a film of Cu$_3$Au (111) on BeAl$_2$O$_4$ (101) was studied in ML-r2SCAN+rVV10 with HSE06 band edges, where its E$_c$ − E$_F$ at the interface equals 4.81 eV.
Within ML-r2SCAN+rVV10 with HSE06 band edges, a film of CuAu (101) on La$_2$SiO$_5$ (100) is found to have an E$_c$ − E$_F$ at the interface of 3.19 eV.
Within ML-r2SCAN+rVV10 with HSE06 band edges, a film of Re (0001) on Li$_2$SiO$_3$ (100) is found to have an E$_c$ − E$_F$ at the interface of 3.11 eV.
Within ML-r2SCAN+rVV10 with HSE06 band edges, a film of Bi (0001) on MgTiO$_3$ (0001) is found to have an E$_c$ − E$_F$ at the interface of 2.55 eV.
a film of Rh (111) on MgAl$_2$O$_4$ (001) was studied in ML-r2SCAN+rVV10 with HSE06 band edges, where its E$_c$ − E$_F$ at the interface equals 3.63 eV.
Au(111) on YTaO4(010) (M′-fergusonite structure) was studied in ML-r2SCAN+rVV10 with HSE06 band edges, where its E$_c$ − E$_F$ at the interface equals 1.93 eV.
Within ML-r2SCAN+rVV10 with HSE06 band edges, a film of RuAl (110) on LaOBr (001) is found to have an E$_c$ − E$_F$ at the interface of 1.47 eV.
Within ML-r2SCAN+rVV10 with HSE06 band edges, a film of Au (111) on LiF (110) is found to have an E$_c$ − E$_F$ at the interface of 6.57 eV.
Within ML-r2SCAN+rVV10 with HSE06 band edges, a film of Ce (001) on KCl (110) is found to have an E$_c$ − E$_F$ at the interface of 1.22 eV.
Within ML-r2SCAN+rVV10 with HSE06 band edges, CuZn(110) on Al2SiO5(101) (andalusite structure) is found to have an E$_c$ − E$_F$ at the interface of 2.83 eV.
Within ML-r2SCAN+rVV10 with HSE06 band edges, a film of Pd (001) on Sb$_2$O$_3$ (100) is found to have an E$_c$ − E$_F$ at the interface of 1.63 eV.
Within ML-r2SCAN+rVV10 with HSE06 band edges, a film of Ba (110) on Hf-terminated SrHfO$_3$ (101) is found to have an E$_c$ − E$_F$ at the interface of 0.76 eV.